| Crystal | Symmetry | Theory | Valence-band spin-splitting constant [eV Å] |
|---|---|---|---|
| SrTeSe2 | #63 | ML-r2SCAN + spin-orbit coupling | 0.0000 |